Compound; Theory; Shortest distance across [Å]
hexagonal Pd2Si(0001)/rhombohedral AgScO2(0001) interface; ML-r²SCAN+rVV10; 2.2